| Formula | Symmetry | System | Method | Remark | Result |
|---|---|---|---|---|---|
| CdSnP2 | I-42d | Fe on Cd's site | ML-HSE06 hybrid DFT | further charges may be stable | trap level E_t − E_v (0/+) 0.18 eV |
| LiCaSb | Pnma | (210) surface | ML-r²SCAN+U | - | ionization potential (IP) 4.38 eV |
| Ag4NbTa3Ge4 | No. 129 | - | ML-r2SCAN meta-GGA | - | estimated band gap E_g 0.00 eV |
| Cs2MgSnTe4 | Fddd | - | ML-r²SCAN+rVV10 | - | average lattice thermal conductivity κ_L at room temperature without isotope scattering (Boltzmann transport equation, r2SCAN) 0.35 W/m·K |
| TlIO2F2 | No. 63 | at 300 K | ML-r2SCAN meta-GGA | - | lattice thermal conductivity κ_l in the absence of isotopic disorder 0.73 W/m·K |
| melt-quenched amorphous Ge0.42Si0.07Sb0.15Se0.36 | - | - | ML-r2SCAN meta-GGA | a learned potential made the glass | static relative permittivity ε_r 20.6 |
| CsGeSe3 | P-1 | F on Se's site, in the growth that favours it most | ML-r²SCAN+rVV10 with HSE06 band edges | further charges may be stable | defect formation enthalpy with the Fermi energy at midgap 1.04 eV |
| (110) Pd4As surface | No. 65 | - | ML-r2SCAN meta-GGA | - | vacuum work function 4.76 eV |
| GeMg3 | No. 115 | migration of the Mg vacancy, path: the easiest | ML-r²SCAN on a learned potential's paths | - | migration energy barrier 0.30 eV |
| ThOs4As10P2 | C2/m | (10-1) surface | ML-r2SCAN meta-GGA | - | surface energy γ 1.34 J m-2 |
| Rb3Ce2US6 | C2/m | - | ML-r²SCAN+rVV10 | - | hole effective mass m_p* 20.1 m₀ |
| a-Al2O3 with a crystalline CuNb overlayer, with 2 O/nm² at the interface | - | - | ML-r2SCAN meta-GGA | a learned potential made the glass; this method failed a lab check | effective work function 4.17 eV |
| PtNa4H6 | No. 167 | - | ML-r2SCAN meta-GGA | - | G-modulus 14.9 GPa |
| Zn2BCr3S8 | No. 166 | at 300 K | ML-r2SCAN meta-GGA | - | lattice thermal conductivity κ_l in the absence of isotopic disorder 17.1 W/m·K |
| Mg3As2 | P4/nmm | (001) surface | ML-RPBE | - | E_ads(H) from RPBE 1.29 eV |
| SnNI | P4/nmm | - | ML-r²SCAN and r²SCAN+rVV10 | - | ε(0) 14.9 |